At the ML-r²SCAN shifted to the HSE06 gap level, Ba₂Gd(BO₃)₂Cl (P2₁/m, #11) shows a photovoltaic efficiency limit of a 0.5 μm film from direct optical transitions of 0.0 %.